Surrogate-model predictions

c-Si, complex of P at a site normally held by Si and an interstitial Mn atom at nearest-neighbour separation by ML-HSE06 -> binding energy associated with P_Si(+1) + Mn_i(0) + e⁻ → P_Si–Mn_i(0) 0.38 eV
monoclinic HfO2, sodium atom at an interstitial site next to a nickel interstitial by ML-estimated HSE06 -> binding energy (positive if they attract) (between neutral defects) 0.66 eV